# Properties predicted by machine learning (not simulated directly)

[ML-r²SCAN+U] monoclinic SrBiMn2O6 (#8): magnetization = 0.73 T
[ML-DFT-HSE06] InAg3Sb12O23 (Cm): sub-gap reflectivity R = 0.13
[ML-DFT-r2SCAN] orthorhombic Y2RhIr (#65): Curie–Weiss temperature = 65 K
[ML-DFT-r2SCAN] orthorhombic Sr2Y3Si2O8Cl5 (#32): Young's modulus E = 81 GPa